Estimates for ideal, clean interfaces

1. TaMoN(001) grown on GaSb(110): ML-r2SCAN+rVV10 (remark: this method failed a lab check: work of separation) work of interfacial separation 0.93 J/m2
2. Nb4AlC3(0001) grown on MnPt(001): ML-r2SCAN+rVV10 work of interfacial separation 4.26 J/m2